## Y4Sc2Ga5RuPt3 (P-6m2)
ML-r²SCAN results
solar absorptance of an opaque sample: 44.6 %

## Sn2Ni3P2 (I-4)
ML-r²SCAN results
solar absorptance of an opaque sample: 40.4 %

## Zr3In (Pmmn)
ML-r²SCAN results
solar absorptance of an opaque sample: 40.8 %

## ScIr3Ga2 (P6/mmm)
ML-r²SCAN results
solar absorptance of an opaque sample: 36.2 %